{"formula": "GaP0.9375Sb0.0625/In0.125Al0.6875Ga0.1875P on In0.4375Al0.5625As(001)", "xc": "ML-HSE06 + SOC", "remark": "this method failed a lab check", "hole barrier from the first layer into the second [eV]": 0.54}
{"formula": "Lu3BiN", "sg": "Pm-3m", "xc": "ML-GGA-PBEsol", "bulk modulus [GPa]": 99}
{"formula": "PdSi7O16", "sg": "C2", "xc": "ML-r²SCAN", "hole mass [m_e]": 10.9}
{"formula": "Fddd RuGa2(010)/I4_1/amd TiO2(101) junction", "xc": "ML-r2SCAN+rVV10 with HSE06 band edges", "valence offset (film less substrate) [eV]": 3.39}
{"formula": "BaSrCdSeS2", "sg": "P-1, No. 2", "xc": "ML-r2SCAN and r2SCAN+rVV10", "electronic permittivity": 4.93}
{"formula": "P6_3/mmc SrAgP(10-10)/P4_32_12 Cu2S(101) junction", "xc": "ML-r2SCAN+rVV10 with HSE06 band edges", "valence offset (film less substrate) [eV]": 1.01}
{"formula": "Fm-3m PrN(100)/Pnma SrCaSn(001) junction", "xc": "ML-r2SCAN+rVV10 with HSE06 band edges", "remark": "4f levels left out", "valence offset (film less substrate) [eV]": -1.04}
{"formula": "CoYbO3", "sg": "R3c, No. 161", "xc": "ML-r2SCAN+U+rVV10", "estimated band gap [eV]": 0.83}
{"formula": "Ag5Al9TiS20", "sg": "C2/m, No. 12", "xc": "ML-r2SCAN, from the Fermi surface", "mean plasma frequency [eV]": 1.19}
{"formula": "glassy germanium-antimony-selenium (26 at.% Ge, 10 at.% Sb and 64 at.% Se)", "xc": "ML-HSE", "remark": "a learned potential made the glass", "estimated gap without tail states [eV]": 2.21}
{"formula": "GdSeBr", "sg": "Pmmn", "case": "(001) surface", "xc": "ML-r²SCAN", "ionization energy [eV]": 6.78}
{"formula": "Ba3Po8Sb2P4S4", "sg": "C2/c, No. 15", "case": "(001) facet, from the bulk band edges", "xc": "ML-HSE", "ionization energy [eV]": 4.92}